At the ML-r2SCAN meta-GGA level, Ti3RhB4 [Pmmm] shows a daylight transmission at 10 nm thickness of 23.2 %. According to ML-r2SCAN meta-GGA, SrMg3Ir [P4/nmm] has a daylight transmission at 10 nm thickness of 35.7 %. At the ML-r2SCAN meta-GGA level, Al16Zn13IrAu8 [I4/mmm] shows a daylight transmission at 10 nm thickness of 18.7 %. At the ML-r2SCAN meta-GGA level, Mg2Pd3P2 [C2/m] shows a daylight transmission at 10 nm thickness of 34.8 %. At the ML-r2SCAN meta-GGA level, Ti32Cr8Ni5Pt35 [P4/mmm] shows a daylight transmission at 10 nm thickness of 18.2 %. At the ML-r2SCAN meta-GGA level, Sc2ZrNi3Si3 [P-6m2] shows a daylight transmission at 10 nm thickness of 26.3 %. At the ML-r2SCAN meta-GGA level, YIrAgSn2 [P4/nmm] shows a daylight transmission at 10 nm thickness of 35.7 %. At the ML-r²SCAN+rVV10 level, Y8MnCl4S3 [R-3m] shows a daylight transmission at 10 nm thickness of 49.6 %. At the ML-r2SCAN meta-GGA level, Zr6AlSn [P4/mmm] shows a daylight transmission at 10 nm thickness of 22.3 %. At the ML-r2SCAN meta-GGA level, YMn2Ge [Pnma] shows a daylight transmission at 10 nm thickness of 28.3 %. According to ML-r2SCAN meta-GGA, Rh6Zn5Si [Cmmm] has a daylight transmission at 10 nm thickness of 28.2 %. According to ML-r2SCAN meta-GGA, Cs3Ta2Si2Ni3Ir7 [P3m1] has a daylight transmission at 10 nm thickness of 29.4 %.